- cubic SiC₂N₄(111)/tetragonal AlInP₂(100) [zincblende (110)] interface: ML-r²SCAN+rVV10 (remark: this method failed a lab check) work of separation per unit area 1.05 J/m²
- monoclinic Nb₂BaFr₂O₇ (C2/m): ML-r2SCAN predicted electronic band gap 2.39 eV